Estimated by a model fitted to DFT

crystal; method; remark; interfacial work of separation [J/m^2]
tetragonal BaSe₃(101) on top of rhombohedral Bi₂Te₂S(0001); ML-estimated r²SCAN+rVV10; -; 0.33
cubic BP(110) on top of cubic Li₂Te(110); ML-estimated r²SCAN+rVV10; -; 0.84
cubic Sr₃SnO(100) on top of α2-Ti₃Al(10-10); ML-estimated r²SCAN+rVV10; -; 1.89
orthorhombic YF₃(010) on top of orthorhombic HfGeTe₄(010); ML-estimated r²SCAN+rVV10; -; 0.21
half-Heusler NbFeSb(110) on top of hexagonal BaAgSb(10-10); ML-estimated r²SCAN+rVV10; -; 1.11
cubic YIr₂(100) on top of tetragonal GeO₂(100); ML-estimated r²SCAN+rVV10; this method failed a lab check: work of separation; 1.95
Fm-3m TaC(100) on Pnma HfSi(110); ML-estimated r²SCAN+rVV10; -; 2.02
Pn-3m Cu2O(110) on Fddd Ag2SeO4(011); ML-estimated r²SCAN+rVV10; -; 1.56
orthorhombic YGe(010) on top of tetragonal Ti₂N(111); ML-estimated r²SCAN+rVV10; -; 2.94
MoSi2-type OsAl₂(001) on top of trigonal GaPO₄(0001); ML-estimated r²SCAN+rVV10; -; 2.58
Pm-3m NdCd(110) on F-43m BAs(110); ML-estimated r²SCAN+rVV10; this method failed a lab check: work of separation; 1.99
hexagonal Ru(0001) on top of tetragonal Ir₃Si(101); ML-estimated r²SCAN+rVV10; -; 5.47
orthorhombic Pd₇Se₄(010) on top of tetragonal ZnGeP₂(100); ML-estimated r²SCAN+rVV10; this method failed a lab check: work of separation; 1.74
Pm-3m Fe4N(110) on R-3 ZnPtF6(01-12); ML-estimated r²SCAN+rVV10; this method failed a lab check: work of separation; 2.35
Cu₃Au(111) in contact with C(0001) (graphite structure); ML-estimated r²SCAN+rVV10; this method failed its lab check; 0.41
orthorhombic V₆Si₅(010) on top of tetragonal MoO₂(101); ML-estimated r²SCAN+rVV10; -; 2.72